Neural-network predictions for possibly hypothetical materials.

With ML-r2SCAN, we obtain for Bi7Mg (Fm-3m) a rms Fermi velocity of 9.8 ×10⁵ m/s.
With ML-r2SCAN+rVV10 shifted to the HSE06 gap, we obtain for C9H13Ga (P-1) a Abbe number of 24.8.
Calculations on NaYSe2 (R-3m) with ML-r2SCAN+rVV10 and r2SCAN yield a highest polar longitudinal frequency of 247 cm-1.
Calculations on ZrAs (zirconium arsenide) (P63/mmc, No. 194) with ML-r2SCAN yield a Debye temperature of the mean phonon frequency of 335 K.